Estimates, from a fitted model

For each compound: ML-estimated room-temperature thermal conductivity [W/(m K)]; ML-estimated melting point [K]; ML-estimated Debye temperature [K]; ML-estimated modulus of elasticity [GPa]; ML-estimated mean atomic volume [Å³]
TbScS3 | 1.50, 1742, 327, 96, 21
Dy2Se2O | 2.03, 1898, 255, 100, 21
Gd<sub>0.92</sub>Y<sub>0.08</sub> | 6.1, 1475, 177, 55, 33
CMg<sub>2</sub> | 20.3, 1838, 795, 196, 13.5
As<sub>2</sub>Mn<sub>3</sub>Ni | 3.93, 1216, 306, 109, 14.8
Na2YLuF8 | 3.42, 1182, 369, 85, 12.7
Cs2F8LuY | 1.60, 1253, 247, 54, 18.5
NiSbSm | 2.80, 1697, 301, 126, 22
Ba<sub>4</sub>Ga<sub>3</sub>O<sub>10</sub>Y | 1.63, 1936, 359, 115, 16.4
InNb<sub>16</sub>Ta<sub>3</sub> | 18.7, 2227, 261, 116, 18.2
cubic Y<sub>0.08</sub>Tm<sub>1.92</sub>O<sub>3</sub> (I2<sub>1</sub>3, cubic) | 6.5, 2540, 397, 182, 14.4
Sb<sub>12</sub>Se | 7.3, 737, 190, 53, 30
P21/c BaH2Se2S8 | 0.83, 525, 191, 21.8, 23
Sb<sub>2</sub>SiZn | 12.8, 944, 280, 83, 27
Ce<sub>1.8</sub>La<sub>0.2</sub>S<sub>3</sub> | 1.14, 2089, 290, 88, 24
PtSb<sub>3</sub>Sr<sub>3</sub> | 2.51, 1477, 207, 60, 31
AlCa<sub>2</sub>FO<sub>9</sub>Ru<sub>2</sub>Ti | 1.95, 1645, 511, 160, 11.5
KWClO3 | 1.58, 925, 218, 36.0, 18.4
NaO<sub>5</sub>Pr<sub>3</sub> | 1.77, 2037, 369, 129, 15.2
Se<sub>3</sub>Zn<sub>2</sub> | 2.12, 1123, 243, 60, 23
K<sub>0.8</sub>Na<sub>0.2</sub>F | 3.62, 1061, 349, 45.7, 17.7
O<sub>12</sub>Rh<sub>5</sub>Tb<sub>3</sub> | 5.9, 2010, 437, 196, 11.8
BiRbTe<sub>2</sub> | 0.68, 1025, 157, 38.9, 38
CdNNaO<sub>3</sub> | 1.37, 752, 274, 42.8, 13.7
AsIrSc | 6.3, 1943, 268, 186, 16.5
BiCeZn | 1.76, 1458, 213, 84, 27
cubic ClCo (F-43m, cubic) | 4.89, 874, 214, 36.2, 18.9
As<sub>2</sub>GeMg | 8.4, 1056, 296, 71, 24
Ca<sub>1.008</sub>Mg<sub>0.984</sub>Fe<sub>0.005</sub>Mn<sub>0.0027</sub>Sr<sub>0.0003</sub>C<sub>2</sub>O<sub>6</sub> | 5.7, 1313, 581, 118, 10.6
Cu<sub>2</sub>FeS<sub>4</sub>Se | 4.54, 921, 290, 60, 19.3
AuP<sub>2</sub> | 2.69, 1115, 284, 108, 18.6
AlLiS<sub>5</sub>Sc<sub>2</sub> | 2.19, 1564, 400, 86, 19.3